Surrogate-model predictions

Task: estimate the ML-predicted r2SCAN+rVV10 result for a SrO (100)/PbClF (001) junction.
Answer: W_sep 0.3 J/m2

Task: estimate the ML-predicted r2SCAN+rVV10 result for a Cr₃C₂ (101)/Mg (0001) junction.
Answer: W_sep 2.4 J/m2

Q: What does ML-predicted r2SCAN+rVV10 give for the Sc (0001)/SnO₂ (110) (rutile structure) interface (remark: this method failed a lab check: a work of adhesion's change between two substrates)?
A: The W_sep is 4.8 J/m2.

Task: estimate the ML-predicted r2SCAN+rVV10 result for an Ir (111)/YTaO₄ (010) junction (remark: this method failed a lab check: work of separation).
Answer: W_sep 1 J/m2